Estimates for ideal, clean interfaces

We ran ML-r2SCAN+rVV10 on TaNi₂ (110) (I4/mmm) on a Co₂MnSi (110) (Fm-3m) substrate and found that its work of separation is 4.48 J/m².
We ran ML-r2SCAN+rVV10 on ZrGe₂ (010) (Cmcm) on a Nb₃Sn (100) (Pm-3n) substrate and found that its work of separation is 3.83 J/m².
We ran ML-r2SCAN+rVV10 on La₂O₂S (0001) (P-3m1) on a C (110) (Fd-3m) substrate and found that its work of separation is 1.68 J/m².
We ran ML-r2SCAN+rVV10 on CaMoO₄ (101) (I4₁/a) on a Si₂CN₄ (100) (Aea2) substrate and found that its work of separation is 0.91 J/m².
When NiMnSb (111) (F-43m) on a Pt₂Si (112) (I4/mmm) substrate is calculated with ML-r2SCAN+rVV10, the work of separation is 3.31 J/m².
We ran ML-r2SCAN+rVV10 on Co₂MnGe (110) (Fm-3m) on a BAs (110) (F-43m) substrate (remark: this method failed a lab check: work of separation) and found that its work of separation is 2.49 J/m².
We ran ML-r2SCAN+rVV10 on LaCuOS (102) (P4/nmm) on a BaMgF₄ (010) (Cmc2₁) substrate and found that its work of separation is 0.75 J/m².
When HfRu (100) (Pm-3m) on a V₅Si₃ (110) (I4/mcm) substrate is calculated with ML-r2SCAN+rVV10, the work of separation is 5.56 J/m².
We ran ML-r2SCAN+rVV10 on I-42d CdGeAs2(110) on F-43m CdS(110) and found that its work of separation is 1.15 J/m².
When the Al-terminated LiAlO₂ (101) (γ-LiAlO2 structure)/Na (110) interface is calculated with ML-r2SCAN+rVV10 (remark: this method failed a lab check: a work of adhesion's change between two substrates), the work of separation is 1.12 J/m².
We ran ML-r2SCAN+rVV10 on Pca21 HfO2(110) on I222 Ag2BaSnSe4(001) and found that its work of separation is 0.72 J/m².
We ran ML-r2SCAN+rVV10 on the PtSi (210) (MnP structure)/Ag (111) interface (remark: this method has passed no lab check, and failed one on pairs that react) and found that its work of separation is 1.96 J/m².